Crystal & Symmetry & Method & Result \\
\hline
Y3Co7Pd2 & #166 & ML-r2SCAN & C11 186 GPa \\
Cs4Be3O5 & C2/c & ML-r2SCAN & lattice contribution to the permittivity ε_latt 7.6 \\